{"formula": "ML TiS3 contacted by Co(10-10)", "xc": "ML-r²SCAN+rVV10 with HSE06 band edges", "remark": "this method failed a lab check", "electron barrier [eV]": 0.1}
{"formula": "P63/mmc Ru(0001) on F-43m SiGe(110)", "xc": "ML-r²SCAN+rVV10 with HSE06 band edges", "remark": "this method failed a lab check", "electron barrier [eV]": 0.6}
{"formula": "As4 Ba2 Rh5", "sg": "#69", "xc": "ML-DFT (r2SCAN)", "resistivity at 300 K [μΩ cm]": 83}
{"formula": "Li3 Nb1 O4", "sg": "#15", "xc": "ML-hybrid DFT (HSE06)", "energy of formation [eV per atom]": -2.5}
{"formula": "Be8 Ni1 S16 Zn7", "sg": "#1", "xc": "ML-r²SCAN+rVV10", "bulk modulus [GPa]": 89}
{"formula": "amorphous 36.1Al2O3–40.8PbO–23.1SiO2 (mol%)", "xc": "ML-r²SCAN+rVV10", "remark": "a learned potential made the glass", "formation energy [eV/atom]": -2.7}
{"formula": "Ce2CGe", "sg": "P4/mmm", "case": "(110) surface", "xc": "ML-DFT (r2SCAN)", "work function [eV]": 2.7}
{"formula": "amorphous 70.9Al2O3–29.1ZrO2 (mol%)", "xc": "ML-r²SCAN+rVV10", "remark": "a learned potential made the glass", "density [g/cm³]": 3.7}